Estimated by a model fitted to DFT

ML-r2SCAN predicts that Co on interstitial sites in the +3 charge state in ZrO2 (P21/c) (monoclinic) has a migration enthalpy of 3.45 eV.
ML-estimated r2SCAN gives the +1 state of mobile interstitial P in SiC (4H) an energy barrier for diffusion (excluding formation) of 1.47 eV.
estimated HSE06 gives F(As) diffusing via V(As) [+3] in GaAs (F-43m) (zinc-blende) a hopping barrier for long-range diffusion of 2.26 eV.
ML-predicted r2SCAN gives the N interstitial in charge state -1 in Sc2O3 (Ia-3) (bixbyite) a diffusion barrier of 1.51 eV.
estimated r2SCAN predicts that Ta(i) [+3] in TiO2 (anatase) has a long-range migration barrier of 1.45 eV.
ML-r2SCAN predicts that Br migration by the vacancy mechanism in GeO2 (P3121) (α-quartz, on O's site, paired with a vacancy of O, charge -1) has a rate-limiting migration barrier of 3.67 eV.
ML-r2SCAN predicts that Mg_i, q = 0 in Si (diamond-cubic) has a long-range migration barrier of 1.22 eV.